Calculated results with some random noise added

{"formula": "Y2O3", "sg": "Ia-3, No. 206", "case": "diffusion of interstitial Al, bixbyite, q=+3", "xc": "approximate r²SCAN", "migration barrier (in all three dimensions) [eV]": 1.62}